Task: estimate the ML model of a learned potential result for amorphous As57Al43 oxide.
Answer: density 3.3 g/cm³

Q: What does ML-r2SCAN give for yttrium rhodium indium germanide (YRh₂InGe) (I4mm, no. 107)?
A: The bulk modulus is 125 GPa.

Task: estimate the ML-r²SCAN+rVV10 result for Tl8Te2SeSBr6 (P21/m).
Answer: mean electron mass 0.5 m_e

Q: What does an ML model of a dielectric-dependent hybrid + SOC give for the PbSnₓTi₁₋ₓO₃ (x = 0.5)/SrₓPb₁₋ₓHfO₃ (x = 0.5) heterojunction, strained to GdScO₃ (001) (remark: this method failed a lab check)?
A: The hole barrier from the first layer into the second is -0.1 eV.

Q: What does ML-r²SCAN+rVV10 with HSE06 band edges give for Be(0001) on LiTaO3(11−20) (lithium niobate structure)?
A: The electron barrier is 1.1 eV.

Task: estimate the ML-r2SCAN result for amorphous cobalt-iron-carbon (49 at.% Co, 31 at.% Fe and 20 at.% C) (remark: a learned potential made the glass).
Answer: formation energy 0.2 eV/atom

Q: What does ML-r2SCAN give for Al5Pd (P4/mmm)?
A: The shear modulus is 40 GPa.

Q: What does ML-r²SCAN+rVV10 give for a (0 0 1) slab of manganese chromium vanadium telluride (MnCr₂VTe₆) (I4₁/amd, no. 141)?
A: The surface energy is 0.5 J/m2.

Q: What does ML-PBEsol give for intermetallic CaScPt (Pnma, no. 62)?
A: The phonon-limited resistivity at 300 K is 61 μΩ cm.

Task: estimate the ML-r²SCAN+rVV10 result for sodium carbide (NaC₄) (R-3m, no. 166).
Answer: energy of formation 0.0 eV/atom

Task: estimate the ML-r²SCAN+rVV10 with HSE06 band edges result for orthorhombic BeSiN₂(010)/orthorhombic Ba₂ZnSb₂(010), fit 2.
Answer: valence offset (film less substrate) -3.0 eV

Q: What does ML-r2SCAN give for intermetallic MnPt₂(0 1 0) (Pnma, no. 62)?
A: The surface energy is 2.0 J/m2.

Q: What does ML-r2SCAN give for a (0 1 0) slab of barium strontium calcium arsenide (BaSrCaAs₂) (Pc, no. 7)?
A: The surface energy is 0.7 J/m2.

Q: What does ML-r2SCAN give for intermetallic Ce₂Ni₁₅Ga₂ (Imma, no. 74)?
A: The bulk modulus is 170 GPa.

Q: What does ML-r2SCAN give for La3HfN3 (Cmcm)?
A: The shear modulus is 56 GPa.

Task: estimate the ML-r²SCAN+rVV10 result for Fe(110) bonded to rock salt-type VN(110) (remark: this method failed a lab check).
Answer: work of separation 4.1 J/m²

Q: What does ML-r2SCAN give for TiPtAl (P63/mmc)?
A: The bulk modulus is 172 GPa.

Q: What does ML-r²SCAN+rVV10 give for a (2 0 -1) slab of dysprosium magnesium sulfide (Dy₂MgS₄) (C2/m, no. 12)?
A: The surface energy is 0.7 J/m2.

Q: What does ML-r²SCAN+rVV10 with HSE06 band edges give for the TaN(100)/1L-WSi₂N₄ contact (remark: this method failed a lab check)?
A: The electron barrier is 0.1 eV.

Q: What does ML-r2SCAN give for Mg₂SbBO₆ (Pnma, no. 62)?
A: The hole mass is 5 m_e.

Q: What does an ML model of a dielectric-dependent hybrid + SOC give for the PbZrₓTi₁₋ₓO₃ (x = 0.75)/SrHfₓSn₁₋ₓO₃ (x = 0.5) heterojunction, strained to NdScO₃ (001) (remark: this method failed a lab check)?
A: The hole barrier from the first layer into the second is 1.6 eV.

Task: estimate the ML-r²SCAN+rVV10 result for rubidium gold chloride (Rb₅AuCl₄) (I4/mmm, no. 139).
Answer: hole mass 1.0 m_e

Task: estimate the ML-RPBE result for the (201) surface of W3Al2SnSi3 (C2).
Answer: adsorption energy of H by RPBE -0.5 eV

Task: estimate the ML-r²SCAN+rVV10 result for NaCSO₃F₃ (2L) (remark: this method failed a lab check).
Answer: work of separation 0.14 J/m²

Task: estimate the ML-r²SCAN+rVV10 result for PtSb₂(100) [Pa-3] with an orthorhombic Zr₃AlN(001) overlayer, fit 2 (remark: this method failed a lab check).
Answer: work of separation 2.5 J/m²

Task: estimate the ML-r2SCAN result for AgPbSeF (P4/nmm, no. 129).
Answer: mean electron mass 0.3 m_e

Q: What does ML-r2SCAN give for the a-SiO₂/a-HfO₂ heterostructure with a ternary oxide interlayer of 75 cation% Be and 25 cation% Lu (remark: a learned potential made the glass; this method failed a lab check; the HfO2 is largely crystalline)?
A: The threshold shift is -0.03 V.

Task: estimate the ML-r2SCAN result for AlLu in contact with a-ZrO₂ (remark: a learned potential made the glass).
Answer: unrelaxed work of separation 3.7 J/m²

Task: estimate the ML-r²SCAN+rVV10 result for In₂SnBi₄Se₂O₇ (P-1, no. 2).
Answer: mean lattice thermal conductivity with one isotope of each element at 300 K by the Boltzmann equation in r2SCAN 1.8 W/(m K)

Q: What does ML-r²SCAN+rVV10 give for amorphous Sb21As10Si65Te4 (remark: a learned potential made the glass)?
A: The formation energy is 0.2 eV/atom.

Task: estimate the ML-r²SCAN on a learned potential's paths result for Mg vacancy (v_Mg) diffusion in chalcopyrite MgGeP₂ (ion charge: 2, path: the easiest).
Answer: migration barrier 0.6 eV

Q: What does ML-r²SCAN+rVV10 give for CuSi2P (P-3)?
A: The energy of formation is -0.1 eV/atom.